Formula; Symmetry; Case; Method; Formation energy E_f [eV]
CsMn(SeCN)3; P3m1; neutral C vacancy, C-rich; ML-r2SCAN; 1.5
orthorhombic NaBa2ReO6; Cmcm, orthorhombic; neutral V_O, O-rich; ML-r2SCAN; 4.2
tetragonal Ba12Mg4Te7SeS12; P4mm, tetragonal; neutral V_S, S-rich; ML-r2SCAN+rVV10; 2.1
Tb2MnIr3; P63/mmc; neutral Mn vacancy, Mn-rich; ML-r2SCAN; 2.1